Estimates from a network trained on simulations for possibly hypothetical materials:

[ML-r2SCAN+rVV10] MgBr2(0001)/Fe2B(001) junction (remark: this method failed a lab check): work of separation = 0.34 J/m²
[ML-r2SCAN+rVV10] Ho(10-10)/InGaP2(100) [zincblende (110)] junction, fit 3 (remark: this method failed a lab check): work of separation = 2.62 J/m²
[ML-r2SCAN+rVV10] ZnSnAs2(110)/YH2(110) junction (remark: this method failed a lab check): work of separation = 1.65 J/m²
[ML-r2SCAN+rVV10] Pm-3n V3Ge(110) on P3221 SiO2(10-11), fit 2 (remark: this method failed a lab check): work of separation = 3.25 J/m²
[ML-r2SCAN+rVV10] Ni2Si(100)/TiSi2(010) (Fddd) junction, fit 2 (remark: this method failed a lab check): work of separation = 3.98 J/m²
[ML-r2SCAN+rVV10] CsCuO(100)/Nb(110) junction (remark: this method failed a lab check): work of separation = 1.46 J/m²
[ML-r2SCAN+rVV10] K2PdCl4(100)/AlAs(110) junction, fit 2 (remark: this method failed a lab check): work of separation = 0.15 J/m²
[ML-r2SCAN+rVV10] Pm-3m BaMoO3(100) on P4/nmm BaHI(001) (remark: this method failed a lab check): work of separation = 0.46 J/m²